Surrogate-model predictions

monoclinic HfO2 (P21/c), Sr at a site normally held by Hf paired with substitutional As on the O site at nearest-neighbour distance by ML-estimated HSE06 (remark: shallow levels aren't counted) -> position of the +5/+3 level above the VBM 1.18 eV